Estimates, from a fitted model

Typical ML-estimated ion-clamped dielectric constant of YTi₀.₃Ru₀.₇O₃ (#62): 6.5

Typical ML-estimated ion-clamped dielectric constant of In₂FeTe₄: 9